{"formula": "Pt (100) on top of AgScSe2 (10-10)", "xc": "ML-r2SCAN+rVV10", "interface dipole potential [eV]": 0.54}
{"formula": "C2/m TiO(201) on P3121 GaAsO4(01-12)", "xc": "ML-r2SCAN+rVV10", "interface dipole potential [eV]": -2.77}
{"formula": "Zr2N2S (0001) on top of MgRh2O4 (100)", "xc": "ML-r2SCAN+rVV10", "interface dipole potential [eV]": -0.30}
{"formula": "P4mm PbTiO3(210) on P-3m1 CaZn2As2(0001)", "xc": "ML-r2SCAN+rVV10", "interface dipole potential [eV]": -0.63}
{"formula": "BaWO4 (112) on top of Te2O5 (10-1)", "xc": "ML-r2SCAN+rVV10", "interface dipole potential [eV]": -0.90}
{"formula": "GaSb (110) on top of BAsO4 (100)", "xc": "ML-r2SCAN+rVV10", "interface dipole potential [eV]": -0.60}
{"formula": "R-3m KPrO2(10-14) on R-3c Ga2O3(01-12)", "xc": "ML-r2SCAN+rVV10", "interface dipole potential [eV]": -2.84}
{"formula": "BaS (100) on top of InP (100)", "xc": "ML-r2SCAN+rVV10", "interface dipole potential [eV]": -1.52}